Properties predicted by machine learning for possibly hypothetical materials (not calculations).

Calculations on Cu₇O₁₀Sn₂Ta₂ [Cmcm, No. 63] with ML-r2SCAN meta-GGA yield an estimated E_g (with SOC) of 0.03 eV.

With ML-HSE06 hybrid DFT, we obtain for the (101) facet of Ba₂Ca₆O₄S₃Te [P1̄, No. 2] (from the bulk band edges) an electron affinity of 1.43 eV.

With ML-r²SCAN+rVV10 with HSE06 band edges, we obtain for Pbcn AlTaO4(010) on P63mc ZnO(11-20) a conduction band offset (AlTaO₄ relative to ZnO) of 1.84 eV.

With ML-r2SCAN meta-GGA, we obtain for Ti5Zn4AgPd7 [P-4m2] a smallest principal value of unscreened ħω_p of 2.07 eV.

Calculations on the interface between palladium(111) and SrO-terminated cubic perovskite-type strontium titanate (001) with ML-r²SCAN+rVV10 (remark: this method failed a lab check) yield a W_adh (upper limit 2 × metal surface energy) of 1.08 J m-2.

Calculations on amorphous 26.6Al₂O₃-50.6ZrO₂-22.8HfO₂ (mol%) with ML-r²SCAN with HSE06's shift (remark: a learned potential made the glass; this method failed a lab check) yield a n at 633 nm of 1.993.

Calculations on AlCr₄CuO₆ [C222, No. 21] with ML-r²SCAN+U yield a magnetic moment of 0.001 μ_B/atom.

Calculations on Hf₂PdPt₃ [P4mm, No. 99] with ML-r2SCAN meta-GGA yield a visible transmittance T_vis at a film thickness of 10 nm of 36.8 %.

With ML-r²SCAN+U, we obtain for B₃Ca₄Ga₃O₁₅Sn [P6₃, No. 173] a C13 of 74 GPa.

With ML-r2SCAN meta-GGA, we obtain for CoIr₂ [Immm, No. 71] a reflectance at a wavelength of 550 nm of 72.4 %.

With ML-r2SCAN meta-GGA, we obtain for Ag₂Ca₃Ni₄ [C2/m, No. 12] a reflectance at a wavelength of 550 nm of 52.8 %.

With ML-r2SCAN meta-GGA, we obtain for Br₃CaCl₂Li [Pnma, No. 62] an atomization energy per atom of 3.07 eV/atom.